Learned estimates of DFT results for known or invented materials (not simulated directly):

Sc4HfN5 (Immm) by ML-r2SCAN => phonon-limited resistivity at 300 K 14.8 μΩ cm
Ga4ON3 (Pm-3m) by ML-r2SCAN => phonon-limited resistivity at 300 K 22.5 μΩ cm
Sb5SiTe4 (P-4) by ML-r2SCAN => phonon-limited resistivity at 300 K 64 μΩ cm
ScMgAu2 (P4/mmm) by ML-r2SCAN => phonon-limited resistivity at 300 K 13.5 μΩ cm
Sc6Tl6CuAgTe4 (P6_3mc) by ML-r2SCAN => phonon-limited resistivity at 300 K 88 μΩ cm
MgAuIn (F-43m) by ML-r2SCAN => phonon-limited resistivity at 300 K 7.1 μΩ cm
LaLu3Pd2 (P4/mmm) by ML-r2SCAN => phonon-limited resistivity at 300 K 32.0 μΩ cm
Sc6Ni27Sn2Ge4 (R-3m) by ML-r2SCAN => phonon-limited resistivity at 300 K 48 μΩ cm